Compound  Symmetry  Case  Method  Remark  Result
AlGaSb2  I-42d  -  ML-r2SCAN+rVV10  -  α_V/3 at 300 K 5 ppm/K
lithium tetraiodogallate (LiGaI4)  P21/c  (011) facet  ML-r2SCAN+rVV10  -  surface energy 0.1 J m⁻²
Sc4GePTe2  P2/m  -  ML-r2SCAN meta-GGA  -  heat of formation -1.4 eV/atom
monolayer PdS2 on NiSi2(111)  -  -  ML-r2SCAN+rVV10  -  rigid work of separation 1.1 J m⁻²
Zr2MgCaN4 (0001) surface  R-3m  -  ML-r2SCAN meta-GGA  -  surface energy 1.9 J m⁻²
C2H3FOS  Pnma  -  ML-r2SCAN+rVV10  -  electron effective mass 3 m_0
Zr7C2O18  R32  -  ML-GW (G0W0 from r2SCAN)  -  estimated energy band gap 5.9 eV
La2Zn6Ge3  P-62m  -  ML-r2SCAN meta-GGA  -  heat of formation -0.5 eV/atom
BiIn16V15O64  P1  neutral V vacancy, V-rich  ML-r2SCAN+U  -  energy of formation 11.8 eV
InCuGeSe4  I-4  -  ML-HSE06 hybrid DFT  -  electronic part of the relative permittivity (ε_el) 7.5
YRh2Si  P63/mmc  (11-24) surface  ML-r2SCAN+rVV10  -  work function φ 4.0 eV
copper indium diselenide (CuInSe2)  I-42d  selenium antisite on the indium site  ML-r2SCAN with HSE06 band edges  further charges may be stable  (-/0) charge transition level above the VBM 0.6 eV